# Machine-learning estimates

[ML-DD-RSH-CAM] Al3GaSb3As (P2/c), As_{Ga} (remark: further charges may be stable): transition level ε(0/+1) measured from the VBM = 0.64 eV
[ML-r²SCAN+rVV10] Mg4SnO5 (I4/m): predicted bandgap = 1.50 eV
[ML-r2SCAN meta-GGA] Zr on InAlAs2(110): interfacial energy γ = -1.23 J/m2
[ML-r²SCAN+rVV10] Rb2PuSe3 (C2/m): predicted bandgap = 0.48 eV
[ML-r2SCAN meta-GGA] ordered In0.25Ga0.75 (Pm-3m), (311) facet: work function Φ = 4.09 eV
[ML-r2SCAN meta-GGA] RhSc4In5 (P4/mmm): formation enthalpy = -0.57 eV per atom
[ML-r2SCAN meta-GGA] Rh2CoAl3 (P63/mmc), (10-10) surface: work function Φ = 4.62 eV
[ML-r²SCAN+rVV10 with HSE06 band edges] cubic rubidium telluride (110)/orthorhombic tantalum(V) nitride (023) stack: hole barrier from Rb2Te into Ta3N5 = 0.38 eV
[ML-r2SCAN meta-GGA] ScGaO3 (Pnma), (121) surface: surface formation energy = 1.42 J/m2
[ML-HSE06 hybrid DFT] amorphous scandium titanium oxide (Ti/(Sc+Ti) = 0.33) (remark: a learned potential made the glass): predicted electronic band gap taking tail states into account = 4.39 eV
[ML-r2SCAN meta-GGA] amorphous Ti–H (66 at.% Ti and 34 at.% H, ρ = 2.067 g/cm³) (remark: a learned potential made the glass): dielectric constant κ (static) = 15.4
[ML-RPBE] LiCu2Mg (Fm-3m), (110) surface: RPBE adsorption energy of CO = -0.73 eV
[ML-r²SCAN+rVV10 with HSE06 band edges] Cmcm V2B3(010) on P4mm SrTiO3(110) (remark: this method failed a lab check): electron injection barrier = 0.11 eV
[ML-HSE06 hybrid DFT] LiScO2 (I-42d): static ε_r = 8.3
[ML-r²SCAN+rVV10 with HSE06 band edges] orthorhombic nickel monosilicide (111)/orthorhombic V2MoO8(010) (remark: this method failed a lab check): electron injection barrier = -0.08 eV
[ML-r²SCAN+rVV10 with HSE06 band edges] cubic titanium nitride (100)/loellingite iron diarsenide (010), lattice match 4 (remark: this method failed a lab check): electron injection barrier = 0.42 eV
[ML-r2SCAN meta-GGA] Hf3Se (Cmcm): bulk resistivity at room temperature = 64 μΩ·cm
[ML-HSE06 hybrid DFT] RbAlF6 (R-3): electronic dielectric constant = 1.96
[ML-r²SCAN on a learned potential's paths] calcium oxide (P6/mmm), Ca vacancy diffusion, ion charge: 2, path: the easiest: diffusion energy barrier = 1.40 eV
[ML-r²SCAN+rVV10] BaP2S6 (C2/c), (11-1) facet: ionization potential = 6.01 eV
[ML-r2SCAN meta-GGA] amorphous titanium silicon tantalum aluminum oxide (Si/(Ti+Si+Ta+Al) = 0.27, Ta/(Ti+Si+Ta+Al) = 0.15, Al/(Ti+Si+Ta+Al) = 0.15) (remark: a learned potential made the glass): formation energy = -2.96 eV per atom
[ML-HSE06 hybrid DFT] Sn6P4Se9S13 (P42/mbc): electronic dielectric constant = 5.70
[ML-r2SCAN meta-GGA] CuPd3F9 (Cc): formation enthalpy = -1.46 eV per atom
[ML-r²SCAN+rVV10] amorphous silicon bismuth oxide (Bi/(Si+Bi) = 0.2) (remark: a learned potential made the glass): density ρ = 3.54 g cm⁻³
[ML-r²SCAN+rVV10] Bi3TeS3 (P21/m), V_{Bi} (q = 0), bismuth-rich environment: ΔE_f = -0.66 eV
[ML-HSE06 hybrid DFT] Fr2LiAcBr6 (Fm-3m): predicted bandgap = 5.49 eV
[ML-r2SCAN meta-GGA] Cr2VO6 (P42/mnm), (100) facet: work function Φ = 6.60 eV
[ML-r²SCAN with HSE06 band edges] diopside-type CaMgGe2O6, Li_{Mg}, growth conditions giving the lowest defect formation energy (remark: further charges may be stable): defect formation energy with E_F halfway between the VBM and CBM = 0.75 eV
[ML-r2SCAN meta-GGA] Rh4Pd2In2C (I4/mmm): rigidity modulus = 67 GPa
[ML-r²SCAN+rVV10 with HSE06 band edges] tin(100) on top of fluorite-type lead fluoride (111): electron injection barrier = 2.12 eV
[ML-DD-RSH-CAM] CsGaGeO4 (P63), V_{O} (remark: further charges may be stable): transition level ε(0/+1) measured from the VBM = 4.06 eV
[ML-r²SCAN with HSE06 band edges] ZnTaO3F (P-1), W on Ta's site (remark: further charges may be stable): transition level ε(-1/0) measured from the VBM = 4.98 eV